1. YNi₂MnO₆ (R3, No. 146): ML-r2SCAN+U (remark: without LO-TO splitting) highest optical phonon frequency at Γ 633 cm^-1